According to ML-r²SCAN, the neutral V_N defect in triclinic AuTa₉Y₃Ca₃N₁₃ (P1) (N-rich growth conditions) has a defect formation enthalpy ΔHf of 2.61 eV. At the ML-r²SCAN level, the neutral V_Ca defect in orthorhombic CaSeO₄ (Ima2) (Ca-rich growth conditions) shows a defect formation enthalpy ΔHf of 12.00 eV. According to ML-r²SCAN, the neutral V_Sc defect in orthorhombic Al₅InSc₂ (Amm2) (Sc-rich growth conditions) has a defect formation enthalpy ΔHf of 2.31 eV. At the ML-r²SCAN+rVV10 level, the neutral V_Fe defect in monoclinic FeFrSe₂ (C2/c) (Fe-rich growth conditions) shows a defect formation enthalpy ΔHf of 2.61 eV. According to ML-r²SCAN+rVV10, the neutral V_Sb defect in monoclinic ScHg₂SbO₆ (P2₁/c) (Sb-rich growth conditions) has a defect formation enthalpy ΔHf of 10.88 eV. At the ML-r²SCAN+rVV10 level, the neutral V_Cu defect in tetragonal InCuSe₂ (I-42d) (Cu-rich growth conditions) shows a defect formation enthalpy ΔHf of 0.31 eV. At the ML-r²SCAN level, the neutral V_S defect in orthorhombic SnRhZnS₄ (Imma) (S-rich growth conditions) shows a defect formation enthalpy ΔHf of 1.80 eV. At the ML-r²SCAN+rVV10 level, a neutral Ca vacancy in CaLa2Te4 (R-3m) (Ca-rich) shows a defect formation enthalpy ΔHf of 5.70 eV.